To the reader: each result here is what a machine-learned model estimates the named functional would give, not a calculation or measurement. Some random noise has been added.

In estimated r2SCAN+rVV10, the work of separation (relaxed, with the impurity staying on whichever surface gives the lower energy) associated with Ir(001) bonded to baddeleyite-type ZrO2(-111) with O at a dose of 6.8e14 cm^-2 in between (remark: this method failed a lab check: a work of adhesion's change between two substrates) is 1.40 J/m².
The estimated r2SCAN+rVV10 result for the work of separation (relaxed, with the impurity staying on whichever surface gives the lower energy) of an interface holding 1.3e15 O atoms per square centimetre between Ru(0001) and In2O3(0001) (corundum structure) (remark: this method failed a lab check: a work of adhesion's change between two substrates) is 0.7 J/m².
According to estimated r2SCAN, the relaxed adhesion energy (work per area to split the interface, minimized over which surface keeps the impurity) for the Al(111)/tugarinovite-type MoO2(010) stack with an amount of O equivalent to 1.38 ML between the layers (remark: not checked against measurements) equals 2.2 J/m2.
For an interface holding H at a dose of 9.2e14 cm^-2 between Rh(001) and spinel-type ZnAl2O4(001) (remark: this method failed a lab check: a work of adhesion's change between two substrates), the interfacial work of separation (both surfaces relaxed, impurity retained by the one that binds it more strongly) expected from estimated r2SCAN+rVV10 is 1.06 J/m².
Density functional theory with estimated r2SCAN+rVV10 puts the relaxed separation work (lower of the values for leaving the impurity on the film or on the substrate) for the CuAu(101)/B-ended aluminium diboride-type NbB2(0001) junction incorporating Cl at a coverage of 0.62 ML (remark: this method has passed no lab check, and failed one on pairs that react) at 1.0 J/m2.
